La(111)/LaAlO3(10−10) interface by ML-r2SCAN+rVV10 (remark: this method failed a lab check) => W_sep 1.55 J/m²
amorphous zirconium lanthanum titanium oxide (Zr0.56La0.26Ti0.18O1.87) by ML-r2SCAN+rVV10 (remark: a learned potential made the glass) => mass per unit volume 5.48 g/cm3
amorphous SiO2/HfO2 stack with an oxide layer whose cations are 75% lithium and 25% gadolinium by ML-DFT (r2SCAN) (remark: a learned potential made the glass; this method failed a lab check; the HfO2 is largely crystalline) => gate threshold voltage shift -0.772 V
CsSrPO4 (1 1 0) surface (space group P2_1/m) by ML-DFT (r2SCAN) => VBM depth below vacuum 4.82 eV